Values estimated by a neural network for materials that may not exist (not calculations):

formula & space group & theory & ΔH$_{f}$ [eV/atom] \\
\hline
CaSr$_{2}$Ba$_{6}$ & P$\bar{6}$m2, no. 187 & ML-r2SCAN meta-GGA & 0.0 \\